| Crystal | Symmetry | Case | Method | Remark | Result |
|---|---|---|---|---|---|
| BaIn2GeO6 | C2/m | - | ML-evGW0 | - | predicted E_g 4.85 eV |
| trigonal Lu21VSb7Se16 | P-3m1, No. 164 | - | ML-DFT-HSE06 | - | predicted E_g 0.00 eV |
| orthorhombic strontium protactinium oxide Sr2Pa2O7 | Imma, No. 74 | - | ML-DFT-r2SCAN | - | ε_s 20.1 |
| SbTe | C2/c | - | ML-DFT-r2SCAN | - | B_0 19.4 GPa |
| Ca3V on amorphous Al2O3 | - | - | ML-DFT-r2SCAN | a learned potential made the glass; this method failed a lab check | Φ_m,eff 3.29 eV |
| triclinic Sr10Sm2VAs7O34 | P1, No. 1 | - | ML-DFT-r2SCAN | - | lattice contribution to the thermal conductivity at 300 K (directional average, single isotope per element, r2SCAN + BTE) 0.97 W m-1 K-1 |
| MoO3(100)/SiO2(110) [I-42d] | - | - | ML-r2SCAN+rVV10 | this method failed a lab check | interface separation energy 0.88 J m⁻² |
| rhombohedral SrHf4(PO4)6 | R-3, No. 148 | (0001) face, from the bulk band edges | ML-DFT-HSE06 | - | IP 9.05 eV |
| orthorhombic LiAlB4C4 | Cmce, No. 64 | - | ML-DFT-r2SCAN | - | B_0 155 GPa |
| Zr76B17Si7 amorphous alloy | - | - | ML-DFT-r2SCAN | a learned potential made the glass; the modulus is about 15% above a fully relaxed glass's | modulus of elasticity in tension 94 GPa |
| AuMo/a-HfSiO4 | - | - | ML-DFT-r2SCAN | a learned potential made the glass | work of separation W_sep without relaxation 0.51 J m⁻² |
| triclinic NiGeO2 | P1, No. 1 | - | ML-HSE06, on the structure from r2SCAN+U | - | electronic dielectric constant 5.28 |
| orthorhombic Nb-Au-Ga compound Nb2Au8Ga | Immm, No. 71 | - | ML-DFT-r2SCAN | - | predicted E_g 0.00 eV |
| rhombohedral Ni3Rh2CdGa4Pb | R-3m, No. 166 | - | ML-DFT-r2SCAN | - | plasma energy 4.71 eV |
| orthorhombic Ta-Ag compound Ta5Ag | Cmmm, No. 65 | (310) face | ML-DFT-r2SCAN | - | specific surface energy 2.48 J m⁻² |
| CdSiAs2(110) covered by Ni3Si(100) | - | - | ML-r2SCAN+rVV10 with HSE06 band edges | this method failed a lab check | n-type barrier height 0.58 eV |
| Ta-terminated Ta2AlC(0001)/Bi(0001) interface | - | - | ML-r2SCAN+rVV10 | this method failed a lab check | work of interfacial separation per unit area 1.87 J m⁻² |
| Hf2CuGe2 | C2/m | - | ML-DFT-r2SCAN | - | modulus of rigidity 80 GPa |
| monoclinic barium bismuth neptunium oxide Ba2BiNpO6 | C2/m, No. 12 | (40-1) face | ML-RPBE | - | DFT-RPBE adsorption energy E_ads of H -0.29 eV |
| Mg in Co at 600 K | - | - | ML-DFT-r2SCAN | - | Gibbs free energy of grain boundary segregation -0.53 eV |
| GaAs covered by a-Ti0.9Ge0.1O1.9 | - | - | ML-r2SCAN with hybrid band edges | a learned potential made the glass; this method failed a lab check | conduction band offset of Ti0.9Ge0.1O1.9 with respect to GaAs 0.70 eV |
| CaZnSi7P2 | P21/m | - | ML-DFT-HSE06 | - | predicted E_g 0.68 eV |
| monoclinic cadmium hafnium oxide Cd2Hf3O8 | C2/m, No. 12 | - | ML-DFT-r2SCAN | - | effective mass (holes) 2.40 m0 |
| P63/mmc Mg(0001) on I4/mmm Tb2O2Te(103) | - | - | ML-r2SCAN+rVV10 | this method failed a lab check | interface separation energy 0.80 J m⁻² |